{"compound": "LaNiZn", "space_group": "C2/m, monoclinic", "method": "ML-r²SCAN", "modulus of rigidity [GPa]": 23.1}
{"compound": "Ni3Au2In4", "space_group": "C2/m, monoclinic", "method": "ML-r²SCAN", "modulus of rigidity [GPa]": 34.0}
{"compound": "TaVMn2Ru2Ge2", "space_group": "P-4m2, tetragonal", "method": "ML-r²SCAN", "modulus of rigidity [GPa]": 109}
{"compound": "K8CdAl6TcF32", "space_group": "P-1", "method": "ML-r²SCAN", "modulus of rigidity [GPa]": 24.7}